## Rb3CeP2S8 [P21], (001) surface
ML-r2SCAN+rVV10 results
surface energy: 0.27 J/m2

## tetragonal Cs2Pa2TiAt14 [No. 87]
ML-r2SCAN+rVV10 results
electron effective mass: 14.9 m_e

## orthorhombic GdC2H3PO3·H2O [No. 31]
ML-r2SCAN+rVV10 results
electron effective mass: 20.9 m_e

## orthorhombic Ba4MnIr2O10 [No. 36]
ML-HSE06 results
estimated band gap: 1.10 eV

## vanadium nitride on an O-terminated diamond(100) substrate
ML-r2SCAN with HSE06 band edges results
remark: this method failed a lab check
electron barrier: 3.38 eV

## tantalum hemicarbide on a SiGe(100) substrate
ML-r2SCAN results
interface energy: 1.34 J/m²

## amorphous HfSe (atomic ratio Hf:Se = 13:87)
ML-r2SCAN with HSE06's shift results
remark: a learned potential made the glass; this method failed a lab check
estimated Tauc gap: 1.48 eV

## MoPt2Si3 on a Cd2SeTe(001) substrate
ML-r2SCAN results
interface energy: 0.88 J/m²

## gadolinium aluminate (100)/rhombohedral germanium telluride (11-20) interface
ML-r2SCAN+rVV10 with HSE06 band edges results
remark: 4f levels left out
valence offset (film less substrate): -3.77 eV

## KCdZnCl5 [C2/c]
ML-r2SCAN+rVV10 results
hole mass: 3.5 m_e

## orthorhombic LaAlS3 [No. 36]
ML-HSE06 results
estimated band gap: 2.92 eV

## triclinic CaMgP2S7(101) surface [No. 2], from the bulk band edges
ML-HSE06 results
ionization potential: 6.94 eV

## monoclinic MgHfS3 [No. 12], Cu interstitial, growth conditions most conducive to defect formation
ML-r2SCAN with HSE06 band edges results
remark: further charges may be stable
formation energy with Fermi level in mid gap: -0.11 eV

## tungsten carbide (10-11) on top of silica(110) (I-42d)
ML-r2SCAN+rVV10 results
remark: this method failed a lab check
work of separation: 2.31 J/m²

## Rh7Pt5 [C2/m]
ML-r2SCAN results
plasma frequency: 6.81 eV

## tetragonal Ge8Bi [No. 139]
ML-r2SCAN results
bulk modulus: 64 GPa

## amorphous Zr12.1Ge11.7Al7.3Hf3.5O65.5
ML-r2SCAN+rVV10 results
remark: a learned potential made the glass
Young's modulus: 114 GPa

## orthorhombic AgCrO3H [No. 20]
ML-r2SCAN results
electron effective mass: 3.6 m_e

## lead(111)–rutile-structured germanium dioxide (110) interface
ML-r2SCAN+rVV10 results
remark: this method failed a lab check
work of separation: 0.82 J/m²

## amorphous Al24.7Mg11.7La3.4Si2.1O58.1
ML-r2SCAN results
remark: a learned potential made the glass
estimated gap with tail states: 3.96 eV

## orthorhombic V4Ga2GeIr8W2(311) surface [No. 36]
ML-r2SCAN results
surface energy: 2.40 J/m2

## monoclinic As2TeSeO(001) surface [No. 11]
ML-r2SCAN+rVV10 results
surface energy: 0.20 J/m2

## orthorhombic RbF·H2O(100) surface [No. 51]
ML-r2SCAN results
surface energy: 0.22 J/m2

## trigonal ordered Ga0.5Al0.5 [No. 164], neutral Al vacancy, Al-rich growth conditions
ML-r2SCAN results
formation energy: 0.24 eV

## monoclinic Ba2RaMg3Cr6O24 [No. 9]
ML-HSE06 results
estimated band gap: 4.02 eV

## FrK4I5 [Immm], interstitial Be, in the growth that favours it most
ML-r2SCAN+rVV10 with HSE06 band edges results
remark: further charges may be stable
formation energy with Fermi level in mid gap: 2.48 eV

## rhombohedral Mg7Zn8TcSe8S8 [No. 160]
ML-HSE06 results
estimated band gap: 1.94 eV

## Ge1−xSnx (x = 0.125)/CdxMg1−xS (x = 0.3125), pseudomorphic on Si0.5Ge0.5(110)
ML-HSE06+SOC results
remark: this method failed a lab check
hole barrier from the first layer into the second: 2.54 eV

## tetragonal KCaSb [No. 129]
ML-r2SCAN and r2SCAN+rVV10 results
electronic permittivity: 5.47

## Zr on amorphous HfSiO4 with 2 O/nm² between them
ML-r2SCAN results
remark: a learned potential made the glass
unrelaxed work of separation: 2.62 J/m²

## tetragonal K3ClO5(110) surface [No. 129]
ML-r2SCAN results
surface energy: 0.27 J/m2

## In0.25Al0.75N/Al0.3125Ga0.6875N on Al0.1875Ga0.8125N(10−10)
ML-HSE06+SOC results
remark: this method failed a lab check
electron barrier from the first layer into the second: 0.29 eV